We used a machine-learned model to estimate what the named method would give for every value below; these are not calculations or measurements. Some random noise has been added.

The binding energy (positive if they attract) (between neutral defects) for a Ru_Ge-Pt_i pair in zinc-blende Si0.5Ge0.5 (modeled as an ordered alloy), according to ML-predicted hybrid DFT (HSE06), is 1.71 eV.
System: S on Ge's site next to interstitial Co in diamond-cubic Ge (Fd-3m); functional: ML-predicted hybrid DFT (HSE06); binding energy (positive if they attract) (between neutral defects): about 1.6 eV.
In this work, the total binding energy (neutral cluster relative to all its separate neutral parts, positive if bound) for a vacant site bordered by three Zn and one S in substitutional positions in diamond cubic Si (Fd-3m) at the ML-predicted hybrid DFT (HSE06) level is 7.9 eV.
ML-predicted hybrid DFT (HSE06) complex binding energy (energy released on pairing) for neutral defects for Ca on Ge's site next to O on Ge's site in diamond-cubic Ge (Fd-3m): 3.3 eV.
What does ML-predicted hybrid DFT (HSE06) give for the association energy for neutral defects (positive if bound) of the Zrᵢ-Li_Ge associate in diamond-cubic germanium (Fd3̄m, cubic)? 2.44 eV.
With the ML-predicted hybrid DFT (HSE06) functional, the binding energy E_b (neutral defects, positive means attraction) for a C_Si-Fe_i pair in zincblende SiGe (ordered alloy) works out to 0.8 eV.
For an interstitial aluminum atom added to the dopant-decorated vacancy SV in diamond cubic Si (Fd$\bar{3}$m) (remark: all defects neutral), the binding energy of the added interstitial at the ML-predicted hybrid DFT (HSE06) level of theory is 5.7 eV.
The ML-predicted hybrid DFT (HSE06) functional places the association energy for neutral pair from neutral constituents (> 0 is attractive) for Re on Si's site next to interstitial Nb in zinc-blende SiGe (F-43m, an ordered alloy) at 2.3 eV.
Note that the ML-predicted hybrid DFT (HSE06) binding energy Eb (positive if bound) for neutral defects for a defect pair of the Na interstitial and the Fe interstitial in zinc-blende Si0.5Ge0.5 (modeled as an ordered alloy) is about 0.8 eV.
Using ML-predicted hybrid DFT (HSE06), we find that the binding energy (positive if they attract) (between neutral defects) for the F interstitial complexed with the Au interstitial in zinc-blende Si0.5Ge0.5 (ordered mixed crystal) is about 1.9 eV.
Property: pair binding energy for neutral pair from neutral constituents (positive = bound); system: an indium–lithium defect pair (InGe–LiSi) in zinc-blende SiGe (an ordered alloy); ML-predicted hybrid DFT (HSE06) value: 1.6 eV.
